These calculated values have been blurred a little, so none is exact.

The value we adopt for the approximate r²SCAN Gibbs energy of GB segregation of the W(Tc) alloy at 400 K is about -0.7 eV.
The approximate r²SCAN result for the Gibbs energy of GB segregation of the Rh(Bi) alloy at 450 K is about -0.91 eV.
The approximate r²SCAN data give the Gibbs energy of GB segregation for the Cu(Ru) alloy at 600 K as -0.1 eV.
Estimated Gibbs energy of GB segregation for the Au(Be) alloy at 800 K (approximate r²SCAN): about -0.48 eV.
Method: approximate r²SCAN; property: Gibbs energy of GB segregation; structure: the Au(Cr) alloy at 800 K; value: -0.18 eV.
Approximate r²SCAN | the Pt(Ti) alloy at 500 K | Gibbs energy of GB segregation | -0.09 eV
